# Output of a DFT surrogate for materials that may not exist (not first-principles results)

Task: estimate the ML-r2SCAN result for orthorhombic NaAlSe2 (#33).
Answer: highest zone-centre LO frequency 404 cm^-1

Task: estimate the ML-r²SCAN+rVV10 result for cubic K2TiCl6 (#225).
Answer: highest zone-centre LO frequency 389 cm^-1